Estimated by a model fitted to DFT

{"formula": "copper(110) grown on TmTl(100)", "xc": "ML-estimated r²SCAN+rVV10", "work of separation [J/m²]": 3.19}
{"formula": "titanium aluminide (101) grown on LiC(101)", "xc": "ML-estimated r²SCAN+rVV10", "remark": "this method failed a lab check: work of separation", "work of separation [J/m²]": 1.67}
{"formula": "molybdenum digermanide (100) grown on hexagonal cadmium selenide (10-10)", "xc": "ML-estimated r²SCAN+rVV10", "remark": "this method failed a lab check: work of separation", "work of separation [J/m²]": 1.27}
{"formula": "YGa2(0001) grown on Cu3Au(100)", "xc": "ML-estimated r²SCAN+rVV10", "work of separation [J/m²]": 2.81}
{"formula": "mercuric fluoride (110) grown on magnesium metavanadate (001)", "xc": "ML-estimated r²SCAN+rVV10", "work of separation [J/m²]": 0.67}
{"formula": "tungsten carbide (11-20) grown on ditungsten carbide (010)", "xc": "ML-estimated r²SCAN+rVV10", "work of separation [J/m²]": 5.69}
{"formula": "NaErS2(10-14) grown on praseodymium oxyiodide (001)", "xc": "ML-estimated r²SCAN+rVV10", "work of separation [J/m²]": 0.33}
{"formula": "scandium monosilicide (111) grown on calcium titanate (001)", "xc": "ML-estimated r²SCAN+rVV10", "remark": "this method failed a lab check: work of separation", "work of separation [J/m²]": 1.55}
{"formula": "tetragonal barium titanate (100) grown on TiPtGe(110)", "xc": "ML-estimated r²SCAN+rVV10", "work of separation [J/m²]": 1.94}
{"formula": "fcc cobalt(100) grown on PrCd(110)", "xc": "ML-estimated r²SCAN+rVV10", "work of separation [J/m²]": 3.07}
{"formula": "ruthenium dioxide (110) grown on palladium diantimonide (100)", "xc": "ML-estimated r²SCAN+rVV10", "work of separation [J/m²]": 1.59}
{"formula": "cobalt disilicide (111) grown on K2HgO2(001)", "xc": "ML-estimated r²SCAN+rVV10", "remark": "this method failed a lab check: work of separation", "work of separation [J/m²]": 0.63}
{"formula": "sodium(110) grown on cadmium tin arsenide (110)", "xc": "ML-estimated r²SCAN+rVV10", "remark": "this method failed a lab check: work of separation", "work of separation [J/m²]": 1.2}
{"formula": "sodium(110) grown on neodymium monotelluride (100)", "xc": "ML-estimated r²SCAN+rVV10", "work of separation [J/m²]": 0.49}
{"formula": "TaRu(101) grown on ScPtSb(110)", "xc": "ML-estimated r²SCAN+rVV10", "remark": "this method failed a lab check: work of separation", "work of separation [J/m²]": 3.25}
{"formula": "YbPd(111) grown on FeNi3(111)", "xc": "ML-estimated r²SCAN+rVV10", "work of separation [J/m²]": 3.04}
{"formula": "I4/mcm Ta2B(001) on Pa-3 RuSe2(100)", "xc": "ML-estimated r²SCAN+rVV10", "remark": "this method failed a lab check: work of separation", "work of separation [J/m²]": 3.55}
{"formula": "Hf3Ge(100) grown on V3Sn(100)", "xc": "ML-estimated r²SCAN+rVV10", "work of separation [J/m²]": 3.86}
{"formula": "Zr3GeO8(001) grown on praseodymium nitride (100)", "xc": "ML-estimated r²SCAN+rVV10", "work of separation [J/m²]": 1.84}
{"formula": "titanium trialuminide (101) grown on Ti6Ge5(110)", "xc": "ML-estimated r²SCAN+rVV10", "work of separation [J/m²]": 3.12}
{"formula": "niobium ditelluride (20-1) grown on niobium(110)", "xc": "ML-estimated r²SCAN+rVV10", "work of separation [J/m²]": 1.98}
{"formula": "YCuS2(001) grown on AgScSe2(0001)", "xc": "ML-estimated r²SCAN+rVV10", "work of separation [J/m²]": 0.79}
{"formula": "tantalum nitride (11-20) (P-62m) grown on titanium aluminide (001)", "xc": "ML-estimated r²SCAN+rVV10", "work of separation [J/m²]": 5.58}
{"formula": "Ni3Sn4(001) grown on CaTi2O4(010)", "xc": "ML-estimated r²SCAN+rVV10", "work of separation [J/m²]": 1.61}